Surrogate-model predictions

crystalline InGaZnO4, with Ga and Zn ordered in rows, O_Zn-P_Ga complex by ML-HSE06 => binding energy with pair and constituents neutral 2.14 eV
HfZrO4 in Pc, Fe substituting for Zr paired with a missing Zr atom, an ordered alloy by ML-predicted HSE06 => binding energy of the pair in charge state -2 0.29 eV
wurtzite GaN in P63mc, Ca on the Ga site paired with Te at a N site by estimated HSE06 => complex binding energy, Ca_Ga(+1) + Te_N(+2) → Ca_Ga–Te_N(+3) 1.65 eV
hexagonal La2O3, Si on La's site next to interstitial Na by estimated HSE06 => binding energy (positive if they attract) (Si_La(-1) + Na_i(+1) → Si_La–Na_i(0)) 0.63 eV